Estimates, from a fitted model

# ML-estimated direct gap [eV]; ML-estimated bandgap [eV]; ML-estimated formation enthalpy [eV per atom]; ML-estimated static dielectric constant; ML-estimated highest zone-centre phonon frequency [meV]
LaAgI4 | 3.0 3.32 -1.26 9 17.9
LaMoN3 | 1.9 1.08 -1.05 40 105
Sr4GeSe4 | 2.2 2.09 -1.86 12 25.8
YSCl | 4.2 3.83 -2.52 10 39.9
K2SrGeSe5 | 2.5 2.35 -1.21 10 38.5
Ba9Zn4Bi9 | 0.37 0.33 -0.87 20 20.3
GeS0.83Te0.17 | 0.9 1.10 -0.29 43 35.9
BSb3As4 | 0.9 0.72 0.01 27 74.1
DyMg2AlSe5 | 2.5 2.66 -1.55 14 48.2
BaNbTlS4 | 2.3 2.15 -1.33 22 54.3
NdGaS3 | 2.8 2.34 -1.67 18 47.4
CsBaCl3 (space group R3m) | 7.3 7.65 -2.69 7.7 23.7
In2Pb2O7 | 1.8 2.12 -1.35 22 83.4
SrTi4Cd3O12 | 3.7 3.12 -2.77 170 96.3
AlCsSe2 | 3.9 3.70 -1.40 7.3 51.0
GeS0.4Se0.6 | 1.3 1.33 -0.32 21 36.0
Os0.6Ru0.4O1.95 | 0.13 0.40 -1.06 16 90.0
Ru0.536Rh0.134S2 | 1.5 1.28 -0.53 13 59.6
Na3GaTe3 | 2.0 2.06 -0.86 10 28.5
TcBiSIBr4 | 1.4 1.27 -0.57 12 44.3
Cd0.7Zn0.3O | 2.2 2.61 -1.45 14 59.9
GeS0.77Se0.23 | 1.5 1.46 -0.34 21 38.0
Ge0.89Sn0.11S | 1.5 1.51 -0.35 24 41.8
Y0.2La0.8N0.94 | 1.1 1.35 -1.64 90 53.9
FeP4Ge4 | 1.0 0.94 -0.22 24 49.9
PbIn6Se10 | 1.8 1.58 -0.61 21 27.9
Na2Sn2Hg3Se8 | 1.7 1.81 -0.53 14 31.9
Cd2Si | 1.1 0.51 0.02 23 25.7
NiWS4 | 0.9 0.82 -0.56 15 57.3
PdIn6Te10 | 0.9 0.75 -0.39 16 24.8
Sr2BiTaO6 | 3.5 3.02 -2.75 68 96.9
CeBiSe3 | 0.60 0.50 -1.27 44 21.9